Surrogate-model predictions

| formula | symmetry | case | theory | result |
|---|---|---|---|---|
| TiO2 | P42/mnm | +2 state of the Hf interstitial, rutile | ML-predicted HSE06 | energy barrier for diffusion (excluding formation) 1.8 eV |
| HfSiO4 | I41/amd | interstitial Re with charge +2, zircon-type | ML-estimated HSE06 | migration barrier 1.09 eV |
| LiTaO3 | - | diffusing Ga interstitials, q = +1, rhombohedral | estimated r2SCAN | migration barrier 1.09 eV |
| β-Ga2O3 | - | interstitially diffusing Pt carrying total charge +4 | ML-HSE06 | migration energy 1.45 eV |